Learned estimates of DFT results for possibly hypothetical materials

amorphous Sb6As9S85 by ML-r²SCAN+D3 (remark: a learned potential made the glass) -> formation energy 0.02 eV/atom
a-Al2O3–MgO–SiO2 (42.9 mol% Al2O3, 34.3 mol% MgO, 22.9 mol% SiO2) by ML-r²SCAN (remark: a learned potential made the glass) -> formation energy -3.04 eV/atom
a-Al2O3–SiO2 (41.8 mol% Al2O3, 58.2 mol% SiO2) by ML-r²SCAN (remark: a learned potential made the glass) -> formation energy -3.02 eV/atom
a-Si0.85Sc0.15O1.17N0.5 by ML-r²SCAN (remark: a learned potential made the glass) -> formation energy -2.37 eV/atom
a-Te39Ge34As15Ga12 by ML-r²SCAN+D3 (remark: a learned potential made the glass) -> formation energy -0.02 eV/atom
amorphous S78Ta22 oxynitride with 20% N by ML-r²SCAN (remark: a learned potential made the glass) -> formation energy -1.94 eV/atom
a-TiO2–SiO2–Nb2O5 (76.6 mol% TiO2, 17 mol% SiO2, 6.4 mol% Nb2O5) by ML-r²SCAN (remark: a learned potential made the glass) -> formation energy -2.78 eV/atom
a-MgO–SiO2–TiO2 (45 mol% MgO, 44 mol% SiO2, 11 mol% TiO2) by ML-r²SCAN (remark: a learned potential made the glass) -> formation energy -2.96 eV/atom
amorphous Sr63La31Ag6 oxide by ML-r²SCAN (remark: a learned potential made the glass) -> formation energy -2.75 eV/atom
amorphous Si68Al26Sc6 oxynitride with 28% N by ML-r²SCAN (remark: a learned potential made the glass) -> formation energy -2.41 eV/atom
amorphous Si54Y25Ta21 oxide by ML-r²SCAN (remark: a learned potential made the glass) -> formation energy -3.13 eV/atom
amorphous As75Y18Cr7 oxide by ML-r²SCAN (remark: a learned potential made the glass) -> formation energy -2.20 eV/atom
a-As53Te47 by ML-r²SCAN+D3 (remark: a learned potential made the glass) -> formation energy 0.12 eV/atom
amorphous Si85Mg15 oxynitride with 36% N by ML-r²SCAN (remark: a learned potential made the glass) -> formation energy -2.15 eV/atom
a-Se64Bi30Ga6 by ML-r²SCAN+D3 (remark: a learned potential made the glass) -> formation energy -0.37 eV/atom
a-S44Ga29Sb27 by ML-r²SCAN+D3 (remark: a learned potential made the glass) -> formation energy -0.42 eV/atom